ML-r2SCAN+rVV10 predicts that non-crystalline (ZnO)0.441(ZrO2)0.41(HfO2)0.123(Ta2O5)0.026 (remark: a learned potential made the glass) has a tensile modulus of 120 GPa.

ML-r2SCAN+rVV10 gives non-crystalline (SiO2)0.811(Ta2O5)0.111(CaO)0.078 (remark: a learned potential made the glass) a tensile modulus of 65 GPa.

ML-r2SCAN+rVV10 gives non-crystalline Ge22Sb4Te25Se49 (at.%) (remark: a learned potential made the glass) a tensile modulus of 16.1 GPa.

ML-r2SCAN+rVV10 gives non-crystalline As27Te41Se32 (at.%) (remark: a learned potential made the glass) a tensile modulus of 16.8 GPa.